Learned estimates of DFT results for real and hypothetical materials (not first-principles results):

- CoSb on 3C-SiC(001): ML-r²SCAN interfacial energy 1.88 J m⁻²
- InP(110) covered by GdB$_6$: ML-r²SCAN interfacial energy 0.78 J m⁻²
- Si(111) covered by Pd$_2$Ge: ML-r²SCAN interfacial energy 0.30 J m⁻²
- H-terminated diamond(111) covered by ZrGa: ML-r²SCAN interfacial energy 0.52 J m⁻²